{"compound": "tetragonal GaHf2TaO8", "space_group": "I-42m", "method": "ML-r²SCAN", "ε_s": 33.0}